At the ML-r²SCAN level, YVO4 (space group I41/amd) (at 300 K) shows a lattice thermal conductivity without isotope scattering of 9 W/(m·K). At the ML-r²SCAN level, orthorhombic Li₂NiO₂ (001) (space group Cmc2₁) shows an E_surf of 0.8 J m⁻². At the ML-r²SCAN level, NdRuO3 (space group Pnma) shows an isotope-pure κ_ph at T = 300 K, averaged over directions (BTE, r2SCAN) of 7 W/(m·K). According to ML-r²SCAN, Mg3Zr on amorphous Al2O3 with 4.5 O/nm² between them (remark: a learned potential made the glass) has an unrelaxed work of separation of 2.5 J m⁻². According to ML-HSE06, tetragonal PbGd₂S₄ (space group I4̄2d) has a predicted band gap of 2.8 eV. According to ML-HSE06, Cl vacancy in MgCl6 (space group C2/m) (remark: further charges may be stable) has a charge-state transition level (+1/0) referenced to the VBM of 1.4 eV. According to ML-r²SCAN, orthorhombic F₂TiNi₉ (space group Pmmn) has a plasma energy of 2.5 eV. According to ML-r2SCAN with hybrid band edges, Hf₂Sc₂O₇/Si (remark: a learned potential made the glass; this method failed a lab check) has an electron barrier height of 1.5 eV. At the ML-r²SCAN level, rhombohedral TbTiVN₄ (0001) (space group R3̄m) shows an E_surf of 1.1 J m⁻². At the ML-r2SCAN with HSE06 band edges level, a missing oxygen atom in tetragonal Sr₆La₄Ti₄Si₃O₂₆ (space group I4/mmm) (remark: further charges may be stable) shows a charge-state transition level (+1/0) referenced to the VBM of 3.8 eV. According to ML-r²SCAN, a dilute Se impurity in ω-Hf has an enthalpy of solution from the pure element of -0.4 eV. At the ML-r²SCAN level, Mg3Cd2O5 (space group R-3m) (at 300 K) shows a lattice thermal conductivity without isotope scattering of 8 W/(m·K). According to ML-HSE06 with spin–orbit coupling, In0.1875Al0.1875Ga0.625N/In0.1875Al0.5Ga0.3125N on GaN(0001) (remark: this method failed a lab check) has a conduction-band edge of In₀.₁₈₇₅Al₀.₅Ga₀.₃₁₂₅N above that of In₀.₁₈₇₅Al₀.₁₈₇₅Ga₀.₆₂₅N of 0.3 eV. According to ML-r2SCAN+U, trigonal Cu₇V₂O₆ (space group P3̄) has a plasma energy of 2.3 eV. According to ML-HSE06 with spin–orbit coupling, In0.0625Al0.9375P/GaAs0.5P0.5 on GaP(001) (remark: this method failed a lab check) has a conduction-band edge of GaAs₀.₅P₀.₅ above that of In₀.₀₆₂₅Al₀.₉₃₇₅P of 0.6 eV. According to ML-r²SCAN, tetragonal Sc₁₂IrPdPt₅Au₅ (space group P4̄2₁m) has a predicted band gap of 0.0 eV. At the ML-HSE06 with spin–orbit coupling level, the InₓGa₁₋ₓAs (x = 0.375)/GaAs heterojunction grown on Zn₀.₅₆₂₅Cd₀.₄₃₇₅Se(001) (remark: this method failed a lab check) shows a valence-band edge of In₀.₃₇₅Ga₀.₆₂₅As above that of GaAs of -0.1 eV. According to ML-r²SCAN, hexagonal HAu₆Zn₆ (space group P6/mmm) has a plasma energy of 6.1 eV. At the ML-r²SCAN level, amorphous Si₁₆.₁Ta₈Mg₆.₆La₄.₂O₆₅.₁ (remark: a learned potential made the glass) shows an E_form of -3.0 eV per atom. At the ML-r²SCAN level, monoclinic AlZnSbN₃ (space group Cm) shows an electronic part of the relative permittivity at the r²SCAN level of 6.7. According to ML-HSE06 with spin–orbit coupling, the InₓAl₁₋ₓN (x = 0.125)/AlₓGa₁₋ₓN (x = 0.5625) heterojunction grown on ZnO(0001) (remark: this method failed a lab check) has a valence-band edge of In₀.₁₂₅Al₀.₈₇₅N above that of Al₀.₅₆₂₅Ga₀.₄₃₇₅N of -0.2 eV. According to ML-r2SCAN with HSE06 band edges, IrSi on diamond(110) (remark: this method failed a lab check) has an electron barrier height of 4.5 eV. According to ML-r2SCAN and PBEsol+U, orthorhombic Cs₃RbOCl₂ (space group Immm) has a static k value of 10. According to ML-HSE06 with spin–orbit coupling, the AlAs₁₋ₓSbₓ (x = 0.0625)/Hg₀.₃₇₅Zn₀.₆₂₅S₀.₅Se₀.₅ heterojunction grown on GaAs(110) (remark: this method failed a lab check) has a valence-band edge of AlAs₀.₉₃₇₅Sb₀.₀₆₂₅ above that of Hg₀.₃₇₅Zn₀.₆₂₅S₀.₅Se₀.₅ of 0.5 eV. According to ML-r2SCAN+U, tetragonal SmWO₂ (space group P4/nmm) has an incompressibility of 180 GPa. At the ML-r²SCAN level, hexagonal Hf₂Sc₆TiAg₅S₁₀ (0001) (space group P6̄2m) shows a workfunction of 3.4 eV. At the ML-r²SCAN level, Fe solute in Mo at 600 K shows a grain-boundary segregation free energy ΔG_seg of -0.6 eV. At the ML-r²SCAN level, ClF3 (space group P21/c) shows an electron effective mass of 3 mₑ. At the ML-r²SCAN level, amorphous Si82Mo18 oxynitride with 45% N (remark: a learned potential made the glass) shows an ε(0) of 8. At the ML-r²SCAN level, monoclinic BiSbC₂O₆ (space group C2) shows a shear modulus μ of 13 GPa. At the ML-PBEsol level, tetragonal Ge₅Cu (001) (space group P4/mmm) shows an E_surf of 0.8 J m⁻². At the ML-r2SCAN+U, with HSE06's ε∞ level, monoclinic Na₂CrRuO₆ (space group P2₁/c) shows a static k value of 41.